Predictions of a model fitted to DFT for materials that may not exist (not first-principles results)

Calculations on MgZn2O3 [P3m1] with ML-r2SCAN yield a formation energy per atom of -2.0 eV atom⁻¹.
With ML-r2SCAN, we obtain for LaCoAl3 [Pnma] a formation energy per atom of -0.4 eV atom⁻¹.
Calculations on CsPbF₅ [#74] with ML-r2SCAN yield a formation energy per atom of -2.5 eV atom⁻¹.
Calculations on K₂Sc₂PaSe₆ [#12] with ML-r2SCAN+rVV10 yield a formation energy per atom of -1.8 eV atom⁻¹.